Surrogate-model predictions for real and hypothetical materials

crystal  space group  functional  quasi-static Q<sub>LSPR</sub> (−ε<sub>1</sub>/ε<sub>2</sub>) at 633 nm
Mg<sub>3</sub>Ti<sub>3</sub>Al<sub>11</sub>Co<sub>2</sub>Au<sub>7</sub>  P2/m  ML-r2SCAN meta-GGA  0.06
Li<sub>3</sub>CaY<sub>12</sub>O<sub>12</sub>N<sub>4</sub>  Im-3m  ML-r2SCAN meta-GGA  2.18
SrAg2Al2  P4/nmm  ML-r2SCAN meta-GGA  1.10
B<sub>4</sub>GeC<sub>2</sub>Sb  P-6m2  ML-r2SCAN meta-GGA  0.11